Machine-learning estimates, not calculations

compound, theory, remark, work of separation W_sep [J m⁻²]
I-43d Cu15Si4(110) on Fm-3m ThO2(110), estimated r²SCAN+rVV10, this method failed a lab check: work of separation, 1.25
P3̄m1 TiTe₂(0001) on a P4/mmm FePt(001) substrate, estimated r²SCAN+rVV10, -, 1.48
Cmcm Pd₃Te₂(010) on an I4₁md NbAs(001) substrate, estimated r²SCAN+rVV10, -, 3.34
I4/mmm TiGa₃(112) on a P4/nmm PbBrF(001) substrate, estimated r²SCAN+rVV10, this method failed a lab check: work of separation, 0.34
Cmcm LaRh(001) on a Cmc2₁ HfGeTe₄(010) substrate, estimated r²SCAN+rVV10, this method failed a lab check: work of separation, 1.57
P4/mmm TiAlN2(001) [rock salt (100)] on Fm-3m PtSn2(111), estimated r²SCAN+rVV10, -, 1.42
Li(110) in contact with MoB₂(101̄4) (rhombohedral MoB₂ structure), estimated r²SCAN+rVV10, "this method has passed no lab check, and failed one on pairs that react", 2.47
Immm Nb3B4(001) on P63/mmc NiAs(10-11), estimated r²SCAN+rVV10, -, 4.21
Fd3̄m ZnRh₂O₄(100) on a Pa3̄ RuSe₂(100) substrate, estimated r²SCAN+rVV10, -, 1.93
Fm-3m YSe(100) on P63/mmc Zr(10-11), estimated r²SCAN+rVV10, -, 1.76
Pnma Ru₄Si₃(001) on a P6/mmm Li₃N(101̄0) substrate, estimated r²SCAN+rVV10, this method failed a lab check: work of separation, 1.69
Pnma Co₂Si(001) on a Pnnm InS(010) substrate, estimated r²SCAN+rVV10, this method failed a lab check: work of separation, 2.35